Within ML-r2SCAN, orthorhombic Ag<sub>2</sub>CdSiSe<sub>2</sub>O<sub>2</sub> in Fmm2, #42 is found to have a largest shear thickness coupling k2 of 6 %.
tetragonal CaLuB<sub>12</sub> in P4/mmm, #123 was studied in ML-r2SCAN, where its least unscreened plasma energy over polarisations equals 3.2 eV.